Q: What does ML-DFT-r2SCAN give for Sn2SrP2 in No. 105?
A: The hole mass is 0.37 m_e.

Q: What does an ML model of a learned potential give for glassy Ge37Se29Te21Si13?
A: The density is 4.49 g/cm³.

Q: What does ML-DFT-r2SCAN give for BaGe2Sb2 in No. 105?
A: The shear modulus is 23.1 GPa.

Task: estimate the ML-r²SCAN+rVV10 result for Cd3Li4Ge in No. 115.
Answer: estimated band gap 0.00 eV

Q: What does ML-r²SCAN and r²SCAN+rVV10 give for InScSr2S5 in No. 36?
A: The static dielectric constant is 15.1.

Task: estimate the ML-DFT-r2SCAN result for a dilute Ba solute in fcc gold.
Answer: heat of solution from its element -0.27 eV

Q: What does ML-r²SCAN+rVV10 give for the interface between Fe(110) and TaC(001) (remark: this method failed a lab check)?
A: The work of separation is 3.42 J/m².

Q: What does ML-r²SCAN+rVV10 give for amorphous Si83Hf17 oxide (remark: a learned potential made the glass)?
A: The density is 3.19 g/cm³.

Task: estimate the ML-r²SCAN0 result for CuLu3O5 in No. 9.
Answer: electronic permittivity 3.75

Task: estimate the ML-DFT-r2SCAN result for SrYSc4Ga2Ge2S2 in Cmcm.
Answer: estimated band gap 0.00 eV

Task: estimate the ML-DD-RSH-CAM result for a carbon substitutional on antimony (C_Sb) in bismuth antimonate (BiSbO4) in No. 15 (remark: further charges may be stable).
Answer: transition level above valence band (0/-1) 2.00 eV

Q: What does ML-r²SCAN+rVV10 give for amorphous Sb22Ga6Te72 (remark: a learned potential made the glass)?
A: The Young's modulus is 21.2 GPa.

Task: estimate the ML-r²SCAN with HSE06 band edges result for Ti3Pd5/ZnO(0001) (remark: this method failed a lab check).
Answer: electron barrier -0.73 eV

Q: What does ML-PBEsol+U give for ULi3K2Se6 in No. 69?
A: The static dielectric constant is 15.7.

Task: estimate the ML-DFT-r2SCAN result for Rh and V on each other's sites in rhodium vanadate (RhVO4) in No. 12 (charge: 0).
Answer: energy to exchange two nearby atoms 1.67 eV

Q: What does an ML model of a learned potential give for amorphous Si82Al8La6Mg4 oxide?
A: The density is 2.49 g/cm³.

Task: estimate the ML-DFT-r2SCAN result for BaBeO2 in P-31m.
Answer: electronic permittivity 3.38

Task: estimate the ML-DFT-r2SCAN result for O2Ir3Al(0001) surface in No. 194.
Answer: work function 6.31 eV

Task: estimate the ML-r²SCAN+rVV10 result for glassy Al2O3-Lu2O3-La2O3 (30 mol% Lu2O3 and 12 mol% La2O3, balance Al2O3) (remark: a learned potential made the glass).
Answer: density 5.61 g/cm³

Q: What does ML-DFT-r2SCAN give for Fe4Ca2Na4TeSe4O3 in No. 139?
A: The hole mass is 4.0 m_e.

Q: What does ML-HSE06 with spin–orbit coupling give for an Al0.4375Ga0.5625Sb/AlSb heterostructure on InAs(110) (remark: this method failed a lab check)?
A: The hole barrier from the first layer into the second is 0.24 eV.

Task: estimate the ML-r²SCAN+rVV10 result for the IrSi(101)/Mo3Ge(110) interface (remark: this method failed a lab check).
Answer: work of separation 4.82 J/m²

Q: What does ML-r²SCAN+rVV10, without spin-orbit coupling, averaged at 300 K, over all directions give for AlBeMgLiSe4 in No. 7?
A: The mean hole mass is 1.25 mₑ.

Task: estimate the ML-r²SCAN+rVV10 result for Mg2SrSb2(01-12) surface in No. 164.
Answer: ionization potential 4.08 eV

Q: What does ML-r²SCAN and PBEsol+U give for Ag2YGdSe4 in No. 35?
A: The electronic permittivity is 9.0.

Q: What does ML-DFT-HSE06 give for a silver self-interstitial (Ag_i) in HfAg2Se3 in No. 12 (remark: further charges may be stable)?
A: The transition level above valence band (+1/0) is 1.52 eV.

Task: estimate the ML-DFT-r2SCAN result for amorphous Ge39Sb20Se41 (remark: a learned potential made the glass).
Answer: static dielectric constant 24.0

Q: What does an ML model of the study of a defect (r²SCAN, against HSE06's band edges) give for the chlorine interstitial (Cl_i) in magnesium metasilicate (MgSiO3) in No. 14 (remark: further charges may be stable)?
A: The defect's formation energy in mid-gap, under the growth that favours it is 4.97 eV.

Q: What does ML-r²SCAN+rVV10 give for Ni15Al4Ta3Hf2(001) surface in No. 64?
A: The surface energy is 2.57 J/m².

Q: What does ML-DFT-r2SCAN give for LiBrF4(110) surface in No. 129?
A: The surface energy is 0.17 J/m².

Q: What does ML-DFT-r2SCAN give for Nb3Sn on GaN(000-1)?
A: The interface energy is 0.50 J/m².

Task: estimate the ML-r²SCAN+rVV10 with HSE06 band edges result for K2S(110) covered by K(100) (remark: this method failed a lab check).
Answer: electron barrier 0.44 eV